Predictions of a model fitted to DFT for possibly hypothetical materials (not calculations).

At the ML-HSE06 + SOC level, the junction between In₀.₇₅Ga₀.₂₅As₀.₈₁₂₅Sb₀.₁₈₇₅ and Zn₀.₅₆₂₅Cd₀.₃₁₂₅Mg₀.₁₂₅S₀.₆₂₅Se₀.₃₇₅, coherently strained to (001)-oriented InP (remark: this method failed a lab check) shows a VBO (In₀.₇₅Ga₀.₂₅As₀.₈₁₂₅Sb₀.₁₈₇₅ − Zn₀.₅₆₂₅Cd₀.₃₁₂₅Mg₀.₁₂₅S₀.₆₂₅Se₀.₃₇₅) of 1.43 eV.
According to ML-HSE06 + SOC, GaAs0.9375Sb0.0625/GaAs0.4375P0.5625 on GaAs(110) (remark: this method failed a lab check) has a VBO (GaAs₀.₉₃₇₅Sb₀.₀₆₂₅ − GaAs₀.₄₃₇₅P₀.₅₆₂₅) of 0.30 eV.
According to ML-HSE06 + SOC, the junction between In₀.₆₂₅Ga₀.₃₇₅As and AlAs₀.₇₅P₀.₂₅, coherently strained to (001)-oriented InP (remark: this method failed a lab check) has a VBO (In₀.₆₂₅Ga₀.₃₇₅As − AlAs₀.₇₅P₀.₂₅) of 0.46 eV.
At the ML-HSE06 + SOC level, the junction between In₀.₃₁₂₅Al₀.₁₂₅Ga₀.₅₆₂₅N and Al₀.₃₁₂₅Ga₀.₆₈₇₅N, coherently strained to (0001)-oriented GaN (remark: this method failed a lab check) shows a VBO (In₀.₃₁₂₅Al₀.₁₂₅Ga₀.₅₆₂₅N − Al₀.₃₁₂₅Ga₀.₆₈₇₅N) of 0.49 eV.
At the ML-HSE06 + SOC level, the junction between In₀.₇₅Al₀.₂₅As and Al₀.₅Ga₀.₅As₀.₈₁₂₅Sb₀.₁₈₇₅, coherently strained to (110)-oriented GaAs (remark: this method failed a lab check) shows a VBO (In₀.₇₅Al₀.₂₅As − Al₀.₅Ga₀.₅As₀.₈₁₂₅Sb₀.₁₈₇₅) of 0.12 eV.
At the ML-HSE06 + SOC level, the junction between Al₀.₆₂₅Ga₀.₃₇₅As₀.₈₇₅Sb₀.₁₂₅ and Al₀.₉₃₇₅Ga₀.₀₆₂₅As₀.₈₇₅Sb₀.₁₂₅, coherently strained to (110)-oriented GaAs (remark: this method failed a lab check) shows a VBO (Al₀.₆₂₅Ga₀.₃₇₅As₀.₈₇₅Sb₀.₁₂₅ − Al₀.₉₃₇₅Ga₀.₀₆₂₅As₀.₈₇₅Sb₀.₁₂₅) of 0.17 eV.
According to ML-HSE06 + SOC, the junction between Zn₀.₅Cd₀.₅Se and ZnTe, coherently strained to (001)-oriented InP (remark: this method failed a lab check) has a VBO (Zn₀.₅Cd₀.₅Se − ZnTe) of -0.99 eV.
According to ML-HSE06 + SOC, the junction between InP and In₀.₅₆₂₅Al₀.₄₃₇₅As₀.₁₂₅P₀.₈₇₅, coherently strained to (001)-oriented InP (remark: this method failed a lab check) has a VBO (InP − In₀.₅₆₂₅Al₀.₄₃₇₅As₀.₁₂₅P₀.₈₇₅) of 0.03 eV.
According to ML-HSE06 + SOC, Si0.375Ge0.625/In0.4375Al0.0625Ga0.5P on Si0.25Ge0.75(001) (remark: this method failed a lab check) has a VBO (Si₀.₃₇₅Ge₀.₆₂₅ − In₀.₄₃₇₅Al₀.₀₆₂₅Ga₀.₅P) of 0.70 eV.
At the ML-HSE06 + SOC level, the junction between Al₀.₆₂₅Ga₀.₃₇₅N and In₀.₁₂₅Al₀.₅₆₂₅Ga₀.₃₁₂₅N, coherently strained to (101̄0)-oriented In₀.₁₂₅Al₀.₈₇₅N (remark: this method failed a lab check) shows a VBO (Al₀.₆₂₅Ga₀.₃₇₅N − In₀.₁₂₅Al₀.₅₆₂₅Ga₀.₃₁₂₅N) of -0.26 eV.
At the ML-HSE06 + SOC level, the junction between Cd₀.₀₆₂₅Mg₀.₉₃₇₅S and GaAs, coherently strained to (110)-oriented Ge (remark: this method failed a lab check) shows a VBO (Cd₀.₀₆₂₅Mg₀.₉₃₇₅S − GaAs) of -2.41 eV.
At the ML-HSE06 + SOC level, In0.3125Ga0.6875As0.75Sb0.25/Hg0.5Zn0.5S0.9375Se0.0625 on InP(001) (remark: this method failed a lab check) shows a VBO (In₀.₃₁₂₅Ga₀.₆₈₇₅As₀.₇₅Sb₀.₂₅ − Hg₀.₅Zn₀.₅S₀.₉₃₇₅Se₀.₀₆₂₅) of 1.01 eV.